Crystal  Symmetry  System  Functional  Ionization energy [eV]
BeSb2Se2S2  C2/m  (001) surface  ML-r2SCAN  5.4
ordered In0.25Al0.75As(110) surface  P-43m, #215  -  ML-r2SCAN+rVV10  5.6
Rb3AcU2O9(01-12) surface  P-3m1, #164  -  ML-r2SCAN  4.7
ScHf6N9  P-31m  (10-11) surface  ML-r2SCAN  5.0
Ag2Sn2Se3(10-1) surface  P21/c, #14  -  ML-r2SCAN+rVV10  4.9
NaSi5As2  C2/m  (111) surface  ML-r2SCAN  4.5
La2AlN3(013) surface  Pnma, #62  -  ML-r2SCAN  3.1
K2Y2Si3O10(100) surface  P21/c, #14  -  ML-r2SCAN+U+rVV10  5.5
CaGdYSe4(010) surface  C2/c, #15  -  ML-r2SCAN+rVV10  5.5
ScAgPt7Se2S7(010) surface  Immm, #71  -  ML-r2SCAN+rVV10  5.4
C11H19N3O3(010) surface  Pc, #7  -  ML-r2SCAN  5.1
Ra2Pb3O8(20-1) surface  C2/m, #12  -  ML-r2SCAN+rVV10  5.4